Rough figures, taken from calculations and perturbed at random.

The predicted segregation energy (from the interior of GaAs) for Bi incorporated on As or P sites at the In0.5Ga0.5P/GaAs(001) heterojunction interface (0.78×10¹⁴ per cm²), using approximate r²SCAN, is about -0.01 eV.
In the approximate r²SCAN description of Ga incorporated on Al or In sites at the In0.5Al0.5As/InP(001) heterojunction interface (0.72×10¹⁴ per cm²), the segregation energy (from the interior of InP) is -0.08 eV.
Approximate r²SCAN segregation energy (from the interior of Si0.75Ge0.25) for interstitial Br at the Si0.75Ge0.25/Si(110) interface (1.19×10¹⁴ per cm²) (remark: another sort of site lies lower; the alloy is an ordered stand-in): 0.00 eV.
With the approximate r²SCAN functional, the segregation energy (from the interior of Si0.5Ge0.5) for Al in place of Ge or Si at the interface of Si0.5Ge0.5 on Si(110) (0.6×10¹⁴ per cm²) (remark: the alloy is an ordered stand-in) works out to 0.08 eV.
The table lists the approximate r²SCAN segregation energy (from the interior of In0.5Ga0.5As) for H as an interstitial at the interface of In0.5Ga0.5As on InP(001) (1.43×10¹⁴ per cm²) as -0.1 eV.
The approximate r²SCAN functional places the segregation energy (from the interior of In0.5Al0.5P) for Mg in place of Al, Ga or In at the interface of In0.5Al0.5P on In0.5Ga0.5P(001) (1.55×10¹⁴ per cm²) at about -0.13 eV.
If you need the segregation energy (from the interior of In0.5Ga0.5P) for C incorporated on As or P sites at the In0.5Ga0.5P/GaAs(001) heterojunction interface (1.56×10¹⁴ per cm²), approximate HSE gives about -0.20 eV.
We consider C_As at the AlAs/GaAs(001) interface (1.56×10¹⁴ per cm²), for which the approximate HSE segregation energy (from the interior of AlAs) is -0.16 eV.
This section concerns As_N at the AlN/GaN(0001) interface (2.85×10¹⁴ per cm²), whose segregation energy (from the interior of AlN) in approximate r²SCAN is about -1.61 eV.
Property: segregation energy (from the interior of Ge); system: the Cu interstitial at the interface between the Ge layer and the underlying Si0.25Ge0.75(001) (0.79×10¹⁴ per cm²) (remark: another sort of site lies lower; the alloy is an ordered stand-in); approximate r²SCAN value: -0.1 eV.
For lead substituted for germanium or silicon at the interface of Si0.5Ge0.5 grown on Si(001) (0.84×10¹⁴ per cm²) (remark: the alloy is an ordered stand-in), the approximate r²SCAN segregation energy (from the interior of Si0.5Ge0.5) is 0.0 eV.
The segregation energy (from the interior of In0.5Ga0.5P) for Sc in place of Al, Ga or In at the interface of In0.5Al0.5P on In0.5Ga0.5P(001) (1.55×10¹⁴ per cm²), according to approximate HSE, is 0.08 eV.
The approximate r²SCAN data give the segregation energy (from the interior of Si) for S in place of Ge or Si at the interface of Ge on Si(001) (1.69×10¹⁴ per cm²) as -0.04 eV.
The approximate r²SCAN data give the segregation energy (from the interior of GaAs) for In in place of Al or Ga at the interface of Al0.25Ga0.75As on GaAs(001) (0.78×10¹⁴ per cm²) as 0.0 eV.
Property: segregation energy (from the interior of Ge); system: phosphorus substituted for germanium or silicon at the interface of Ge grown on Si(110) (1.59×10¹⁴ per cm²); approximate r²SCAN value: about -0.1 eV.
With the approximate r²SCAN functional, the segregation energy (from the interior of Si) for interstitial H at the Si0.75Ge0.25/Si(001) interface (1.69×10¹⁴ per cm²) (remark: the alloy is an ordered stand-in) works out to about 0.0 eV.
We consider H_i at the Ge/Si(110) heterointerface (1.59×10¹⁴ per cm²), for which the approximate r²SCAN segregation energy (from the interior of Ge) is -0.04 eV.
